Rough figures, taken from calculations and perturbed at random

When the W-on-Hf substitution with a vacancy on the O sublattice as its nearest neighbour in baddeleyite-type HfO2 is calculated with approximate HSE06, the binding energy of the pair in charge state +3 is -0.21 eV. When the Te_Si-Cl_i complex in silicon is calculated with approximate HSE06, the neutral-state association energy is 1.38 eV.